A fitted model's guesses for known or invented materials (not first-principles results)

wurtzite-stannite Cu2MgS4Si, O incorporated on the S sublattice (O_S), at the chemical potential limit most favorable to the defect by ML-r2SCAN with HSE06 band edges (remark: further charges may be stable) => defect formation energy of the 0 charge state for E_F at the valence band edge 1.16 eV
zinc-blende BeO by ML-r2SCAN => largest phonon band gap 17 1/cm
Ir2Zn3V (C2/c) by ML-r2SCAN => lowest unscreened intraband plasma energy over electric-field directions 2.24 eV
Ga3Ag12PtI16 (Cm) by ML-r2SCAN+rVV10 => Young's modulus E 16.9 GPa